Approximate values from a learned model for real and hypothetical materials (not simulated directly).

Zn4AlSbSe4 in Cmc21, (110) surface | ML-r2SCAN | ionization energy: 5.56 eV